Estimated by a model fitted to DFT

Compound	Functional	Remark	Result
RuGe(100)/CdZnTe₂(100) [zincblende (110)]	estimated r²SCAN+rVV10	-	separation work 0.97 J m-2
copper(110)/α-W(111)	estimated r²SCAN+rVV10	-	separation work 4.16 J m-2
hexagonal carbon(0001)/xenon(100)	estimated r²SCAN+rVV10	this method failed a lab check: work of separation	separation work 0.16 J m-2
ruthenium(0001)/platinum silicide (111) stack	estimated r²SCAN+rVV10	this method has passed no lab check, and failed one on pairs that react	ideal work of separation (W_sep) 3.81 J m-2
lanthanum hexaboride (111)/thallium hexachloroplatinate (111)	estimated r²SCAN+rVV10	this method failed a lab check: work of separation	separation work 0.64 J m-2
Pnma Cr3C2(100) on Fm-3m HgF2(100)	estimated r²SCAN+rVV10	this method failed a lab check: work of separation	separation work 3.73 J m-2
Pnma HfSi(110) on Pa-3 CoS2(100)	estimated r²SCAN+rVV10	-	separation work 2.15 J m-2
I4/m Zr5Te4(100) on Im-3m W(110)	estimated r²SCAN+rVV10	-	separation work 1.99 J m-2
titanium aluminide (101)/yttrium orthosilicate (001) stack	estimated r²SCAN+rVV10	this method failed a lab check: a work of adhesion's change between two substrates	ideal work of separation (W_sep) 1.23 J m-2
diplatinum silicide (112)/bismuth oxytelluride (103)	estimated r²SCAN+rVV10	this method failed a lab check: work of separation	separation work 1.3 J m-2
Ta₂Ni(110)/Y₅Ge₃(0001)	estimated r²SCAN+rVV10	-	separation work 3.62 J m-2
nickel(111)/dizirconium silicide (101)	estimated r²SCAN+rVV10	-	separation work 3.78 J m-2
Im-3m Fe(110) on Fm-3m K2Te(110)	estimated r²SCAN+rVV10	this method failed a lab check: work of separation	separation work 0.87 J m-2
technetium(101̄0)/CoSn(0001)	estimated r²SCAN+rVV10	-	separation work 5 J m-2
P-3m1 PtTe2(0001) on Pmn21 WTe2(001)	estimated r²SCAN+rVV10	-	separation work 0.32 J m-2
Ta₂Ni(211)/tribarium silicate (110)	estimated r²SCAN+rVV10	this method failed a lab check: work of separation	separation work 1.81 J m-2
titanium aluminide (110)/nickel(100)	estimated r²SCAN+rVV10	-	separation work 4.93 J m-2
niobium digermanide (101̄0)/iron carbide (010)	estimated r²SCAN+rVV10	-	separation work 3.72 J m-2
niobium tetratelluride (100)/zirconium(0001)	estimated r²SCAN+rVV10	-	separation work 2.28 J m-2
molybdenum(111)/strontium nitride bromide (101̄4)	estimated r²SCAN+rVV10	this method failed a lab check: work of separation	separation work 1.81 J m-2
CuAu(110)/rubidium fluoride (100)	estimated r²SCAN+rVV10	this method failed a lab check: work of separation	separation work 0.37 J m-2
CuZn(110) on MgF2(100) (rutile structure)	estimated r²SCAN+rVV10	this method failed a lab check: a work of adhesion's change between two substrates	ideal work of separation (W_sep) 0.28 J m-2
SrPd₂(111)/sodium(110)	estimated r²SCAN+rVV10	-	separation work 0.98 J m-2
niobium phosphide (101)/copper scandium oxide (101̄0)	estimated r²SCAN+rVV10	this method failed a lab check: work of separation	separation work 1.42 J m-2
lanthanum yttrium oxide (110)/silicon carbide (111)A (F4̄3m)	estimated r²SCAN+rVV10	-	separation work 2.98 J m-2
Cmcm Pd3S(111) on I4/mmm Y2BiO2(103)	estimated r²SCAN+rVV10	-	separation work 2.02 J m-2
titanium aluminide (001)/bismuth indate (010)	estimated r²SCAN+rVV10	this method failed a lab check: work of separation	separation work 4.15 J m-2
boron arsenide (110)/Ca₃BiN(110)	estimated r²SCAN+rVV10	-	separation work 0.98 J m-2
lead(100)/Pt₂Ge₃(100)	estimated r²SCAN+rVV10	-	separation work 1.72 J m-2
nickel fluoride (100)/InGaSb₂(112) [zincblende (110)]	estimated r²SCAN+rVV10	-	separation work 0.47 J m-2
platinum(111)/chromium tetraboride (100)	estimated r²SCAN+rVV10	-	separation work 4.57 J m-2
P63/mmc Tc(10-10) on Fd-3m Si(100)	estimated r²SCAN+rVV10	this method failed a lab check: work of separation	separation work 3.62 J m-2